Compound	Space group	Method	Estimated band gap [eV]
RbScS₂O₈	P3̄m1	ML-HSE06	6.05
ScPS	R32	ML-HSE06	0.61
Li₇I₈	C2/m	ML-HSE06	2.36
Cd₄SbPBr₂	Pc	ML-HSE06	1.56
Li₂SnTeO₆	C2/m	ML-HSE06	4.00
Ba₃Al₂As₄	C2/c	ML-HSE06	1.66
Cs₂Ba₃Ag₁₈	R3̄m	ML-HSE06	0.00
RbCsMn₂Br₆	C2/c	ML-HSE06	4.81
In₁₅GaSb₈AsP₇	C2	ML-HSE06	0.64
BaSrMg2Zr2Te8	P1	ML-DD-r2SCANH with spin-orbit coupling	1.02
Mg₂O(CN₂)	P4̄m2	ML-HSE06	4.69
CuAlTeSe	Cc	ML-GW (G₀W₀@r2SCAN)	1.96